Estimates, from a fitted model

# ML-estimated lowest direct gap [eV]; ML-estimated total thermal conductivity [W m⁻¹ K⁻¹]; ML-estimated forbidden gap [eV]; ML-estimated formation enthalpy [eV per atom]; ML-estimated hardness H [GPa]
NiGa$_{2}$Se$_{4}$ is 1.17 3.7 1.17 -0.66 2.76
Co(GeAs)$_{3}$ is 0.58 3.0 0.51 -0.16 6.1
SrCeAgS$_{3}$ is 1.95 1.1 2.11 -1.9 2.15
Sc2Se0.6S2.4 is 2.00 3.5 1.93 -2.1 3.80
CdSb$_{2}$ is 0.88 2.1 0.58 -0.03 1.87
SnS$_{0.68}$Se$_{0.32}$ is 1.15 1.1 1.02 -0.51 0.64
Rb2AgBiBr2.7I3.3 is 2.27 0.31 2.02 -1.0 0.67
Sr$_{2}$Cu$_{2}$PO$_{5}$ is 3.12 1.5 3.07 -2.4 5.7
In15Ag3WSe2S24 is 1.93 2.0 1.60 -0.65 2.41
Sr$_{2}$Ir$_{2}$S$_{7}$ is 1.44 2.7 1.25 -1.0 4.12
Li$_{2}$PtSe$_{2}$ is 1.93 2.0 1.27 -0.9 1.83
Si$_{0.98}$Sn$_{0.02}$ is 1.80 45 1.03 -0.04 9.4
RbAsO3 is 5.66 2.2 4.91 -1.8 1.52
Hf$_{3}$AgBi$_{3}$Se$_{6}$S$_{5}$ is 1.08 0.64 0.88 -0.9 1.73
As$_{3}$B$_{3}$Ir is 1.52 24 1.24 -0.20 15.7
Ge3As3Ir is 1.11 5.5 0.83 -0.34 9.0